Formula, Symmetry, Theory, Remark, Result
V3Pd on top of 4H-SiC(000-1), -, ML-r2SCAN with HSE06 band edges, this method failed a lab check, electron barrier 1.23 eV
Au4CaGe4 (112) surface, I41/acd, an ML model of the study of adsorption in HSE06 (starting from r2SCAN's structures), -, adsorption energy of H by HSE06 -0.15 eV
HfB2 on top of CdS(000-1), -, ML-r2SCAN, -, interface energy 0.20 J/m²
In0.125Al0.875N/In0.125Al0.5Ga0.375N (substrate: In0.25Ga0.75P(0001)), -, ML-HSE06 with spin–orbit coupling, this method failed a lab check, electron barrier from the first layer into the second -0.39 eV